Machine-learning estimates, not calculations

## HfO₂ [Pca2₁], Mn on the Hf site paired with interstitial Li (Mn_Hf–Liᵢ)
ML-DFT-HSE06 results
E_bind (Mn_Hf⁻³ + Liᵢ⁻¹ ⇌ (Mn_Hf-Liᵢ)⁻⁴, isolated defects minus complex): 0.34 eV

## β-Ga₂O₃ [C2/m], Mo on the Ga site paired with Mo on the Ga site (Mo_Ga–Mo_Ga)
ML-DFT-HSE06 results
E_bind (Mo_Ga⁺¹ + Mo_Ga⁺² ⇌ (Mo_Ga-Mo_Ga)⁺³, isolated defects minus complex): -0.65 eV

## wurtzite GaN [P6₃mc], Ga vacancy paired with the Ga vacancy (V_Ga–V_Ga)
ML-estimated DFT-HSE06 results
E_bind (V_Ga⁻¹ + V_Ga⁻¹ ⇌ (V_Ga-V_Ga)⁻², isolated defects minus complex): 0.76 eV

## monoclinic ZrO₂, Hf on the Zr site paired with W on the Zr site (Hf_Zr–W_Zr)
ML-predicted DFT-HSE06 results
E_bind (Hf_Zr⁰ + W_Zr⁻¹ ⇌ (Hf_Zr-W_Zr)⁻¹, isolated defects minus complex): -0.02 eV

## 3C-SiC [F-43m], As on Si's site next to Mg on C's site
ML-DFT-HSE06 results
E_bind (As_Si⁺¹ + Mg_C⁰ ⇌ (As_Si-Mg_C)⁺¹, isolated defects minus complex): 1.09 eV